Machine-learning estimates, not calculations

crystal, theory, work of separation [J/m²]
HfMo2(100) [Fd-3m] grown on NbB2(0001) [P6/mmm], estimated r2SCAN+rVV10, 5.42
PdGa(110) [P213] grown on NbN(10-12) [P-6m2], estimated r2SCAN+rVV10, 3.32